The numbers that follow are not calculations or measurements: all are machine-learned estimates of what the specified method would give. Some random noise has been added.

Q: What is the ML-estimated r2SCAN segregation energy (final minus initial energy as the dopant leaves the semiconductor interior for the best interface site) for Ga occupying one Ge site at the interface between La and Ge(001) (remark: an idealized interface)? A: -1.0 eV.
At the ML-estimated r2SCAN level, the energy of segregation (dopant at the optimal interface site minus dopant in the semiconductor) for interstitial Co at the buried interface of RhSb-covered Si(001) (remark: an idealized interface) is -1.5 eV.
ML-estimated r2SCAN puts the dopant segregation energy for the Hf_i defect at the interface that Ge(001) forms with Au (remark: an idealized interface) at -3.9 eV.
In this work, the segregation energy (energy change on moving the dopant from inside the semiconductor to its most stable interface site) for an interface between Pt2Sn3 and Si(110) containing an extra Mn atom between lattice sites (remark: an idealized interface) at the ML-estimated r2SCAN level is -1.3 eV.
Estimated interface segregation energy (lowest-energy interface site minus semiconductor bulk site) for an extra Cr atom between lattice sites at the interface of Y2Au on Ge(001) (remark: an idealized interface) (ML-estimated r2SCAN): -2.5 eV.
For interstitial Au at the Si(110) face beneath a layer of Cr3Si (A15) (remark: an idealized interface), we find the ML-estimated r2SCAN interface segregation energy to be about -2.2 eV.
Within ML-estimated r2SCAN, the solute segregation energy (energy with the dopant at its preferred interface site less that with it in the semiconductor) for one W atom in an interstitial position at the buried interface of ScAg (relaxed from COD 1509537)-covered Si(110) (remark: an idealized interface) comes to -2.8 eV.
The ML-estimated r2SCAN interface segregation energy (referenced to the dopant inside the semiconductor, negative if the best interface site attracts it) for the Li_i defect in the interfacial region of CaPb3/Si(001) (remark: an idealized interface) is about -0.4 eV.
For Be on a host lattice site at the interface between Al (fcc) and Ge(001) (remark: an idealized interface), we find the ML-estimated r2SCAN segregation energy (best interface site versus semiconductor bulk, negative values favour pile-up) to be -0.18 eV.
Checked the ML-estimated r2SCAN best-site segregation energy (interface minus semiconductor interior) for one Li atom in an interstitial position at an interface site in the Ga (α-gallium)/Si(001) stack (remark: an idealized interface) and got -1.08 eV.
Entry for the Se-on-Si substitution at the interface of Si(001) with an overlayer of TiAl (remark: an idealized interface): ML-estimated r2SCAN dopant segregation energy (best interface site relative to the semiconductor interior, negative if the interface is preferred) = about -1.9 eV.
Applied to Mn at an interstitial site at the boundary between Ge(111) and a film of C49-TiSi2 (remark: an idealized interface), ML-estimated r2SCAN gives the segregation energy (final minus initial energy as the dopant leaves the semiconductor interior for the best interface site) as about -2.8 eV.
For a system consisting of YGe (CrB type) on Ge(001) with the N interstitial at the interface (remark: an idealized interface), the ML-estimated r2SCAN interface segregation energy (referenced to the dopant inside the semiconductor, negative if the best interface site attracts it) is -3.2 eV.
[ML-estimated r2SCAN] The energy of segregation (dopant at the optimal interface site minus dopant in the semiconductor) for an interface between TiB2 (AlB2 type) and Si(111) containing a substitutional Be atom (remark: an idealized interface) is about -1.6 eV.
ML-estimated r2SCAN | the Pd_i defect in the interfacial region of La/Si(110) (remark: an idealized interface) | bulk-to-interface transfer energy (dopant energy at the best interface site minus that in the semiconductor) | about -2.55 eV
